Surrogate-model predictions for materials that may not exist (not first-principles results):

We ran an ML model of a dielectric-dependent hybrid+SOC on the SrHf0.5Sn0.5O3/PbHfO3 heterojunction on a (001) Ba0.5Pb0.5HfO3 substrate (remark: this method failed a lab check) and found that its conduction band lineup (PbHfO3 measured from SrHf0.5Sn0.5O3) is -1.69 eV.

When the SrGeO3/YInO3 heterojunction on a (001) KTaO3 substrate is calculated with an ML model of a dielectric-dependent hybrid+SOC (remark: this method failed a lab check), the conduction band lineup (YInO3 measured from SrGeO3) is 2.78 eV.

When the YInO3/NaNbO3 heterojunction on a (001) LaGaO3 substrate is calculated with an ML model of a dielectric-dependent hybrid+SOC (remark: this method failed a lab check), the conduction band lineup (NaNbO3 measured from YInO3) is -1.85 eV.

We ran an ML model of a dielectric-dependent hybrid+SOC on β-In0.5Ga1.5O3/β-Al0.75In0.5Ga0.75O3 on β-Al0.5In0.5GaO3(010) (remark: this method failed a lab check) and found that its conduction band lineup (β-Al0.75In0.5Ga0.75O3 measured from β-In0.5Ga1.5O3) is 0.45 eV.

We ran an ML model of a dielectric-dependent hybrid+SOC on the La0.5Bi0.5Ga0.25Sc0.75O3/KTaO3 heterojunction on a (001) KTaO3 substrate (remark: this method failed a lab check) and found that its conduction band lineup (KTaO3 measured from La0.5Bi0.5Ga0.25Sc0.75O3) is -1.02 eV.

We ran an ML model of a dielectric-dependent hybrid+SOC on the Ca0.5Pb0.5Zr0.25Ti0.75O3/SrTiO3 heterojunction on a (001) Ba0.5Pb0.5HfO3 substrate (remark: this method failed a lab check) and found that its conduction band lineup (SrTiO3 measured from Ca0.5Pb0.5Zr0.25Ti0.75O3) is -0.01 eV.

When PbTiO3/SrGeO3 on BiScO3(001) is calculated with an ML model of a dielectric-dependent hybrid+SOC (remark: this method failed a lab check), the conduction band lineup (SrGeO3 measured from PbTiO3) is -1.29 eV.

When β-Al0.75In0.5Ga0.75O3/β-Al1.25In0.5Ga0.25O3 on β-AlIn0.5Ga0.5O3(010) is calculated with an ML model of a dielectric-dependent hybrid+SOC (remark: this method failed a lab check), the conduction band lineup (β-Al1.25In0.5Ga0.25O3 measured from β-Al0.75In0.5Ga0.75O3) is 0.43 eV.